Formula  Symmetry  System  Method  OOH adsorption energy (r2SCAN) [eV]
Nb7B4C2S2  Cmc21  (110) surface  ML-DFT-r2SCAN  2.2